Machine-learning estimates for real and hypothetical materials.

We ran ML-HSE06 + spin-orbit coupling on In0.6875Ga0.3125P/GaAs0.5Sb0.5 on InP(001) (remark: this method failed a lab check) and found that its valence band offset ΔE_v (positive if lower in GaAs₀.₅Sb₀.₅) is -0.69 eV.
When the junction between AlGaP (Al fraction 0.6875) and AlAsP (P fraction 0.8125), coherently strained to (001)-oriented GaAs is calculated with ML-HSE06 + spin-orbit coupling (remark: this method failed a lab check), the valence band offset ΔE_v (positive if lower in AlAs₀.₁₈₇₅P₀.₈₁₂₅) is 0.12 eV.